Rough figures, taken from calculations and perturbed at random

formula & symmetry & system & theory & remark & result \\
\hline
θ-Al2O3 & - & migration of the Pt interstitial, q=0 & approximate r²SCAN & - & Em along [0 1 0] 0.7 eV \\
4H-SiC & - & N_{C}-H_{i} associate & approximate HSE & - & binding energy of the complex (neutral pair from neutral constituents, energy cost of separating the pair) 2.79 eV \\
ordered Hf0.5Zr0.5O2 & Pc, #7 & Ga_{Hf}-Ta_{Hf} associate, ordered arrangement of the alloy atoms & approximate HSE & - & acceptor ionization energy (-/0) 5.27 eV \\
NiSi & Pnma & O migration by the interstitial mechanism, orthorhombic & approximate r²SCAN & - & Em along [0 1 0] 0.43 eV \\
zinc-blende ZnS & F-43m & Cl on S's site next to a vacancy of Zn & approximate HSE & - & binding energy of the complex (Cl_{S}⁺ + V_{Zn}²⁻ → (Cl_{S}–V_{Zn})⁻, energy cost of separating the pair) 1.44 eV \\
o-HfO2 & Pca21, #29 & La_{Hf}-Ta_{Hf} associate & approximate HSE & some electrons of La_Hf–Ta_Hf(-6) may be the host's own; La_Hf–Ta_Hf(-6) may not be converged; some electrons of Ta_Hf(-5) may be the host's own; Ta_Hf(-5) may not be converged & binding energy of the complex (Fermi level at the conduction band minimum, energy cost of separating the pair) -0.26 eV \\
β-Si3N4 & P63/m & Si on N's site next to interstitial H & approximate HSE & - & transition level (2-/0) above Ev 3.92 eV \\
α-quartz SiO2 & - & S_{O}-S_{O} associate & approximate HSE & at or just beyond a band edge in HSE06 & acceptor ionization energy (-/0) 7.61 eV \\
cubic InP & F-43m, #216 & Cd_{In}-O_{P} associate & approximate HSE & - & binding energy of the complex (Cd_{In}⁻ + O_{P}⁺ → (Cd_{In}–O_{P})⁰, energy cost of separating the pair) 0.81 eV \\
zinc-blende GaAs & - & vacancy-assisted diffusion of substitutional Ti on Ga sites, q=-2 & approximate r²SCAN & - & energy barrier for three-dimensional migration 1.68 eV \\
diamond cubic Si & Fd-3m & interstitial C next to interstitial C & approximate HSE & - & acceptor ionization energy (-/0) 0.52 eV \\
2H-MoS2 & - & F_{S}-Re_{Mo} associate & approximate HSE & the donor level of Re_Mo is probably too deep & binding energy of the complex (F_{S}⁰ + Re_{Mo}⁰ → (F_{S}–Re_{Mo})⁰, energy cost of separating the pair) 0.3 eV \\